# A fitted model's guesses (not simulated directly)

When monoclinic FrLiAl$_{2}$Te$_{2}$S$_{2}$ (C2/m) is calculated with ML-r2SCAN+rVV10, the calculated density is 4.10 g/cm3.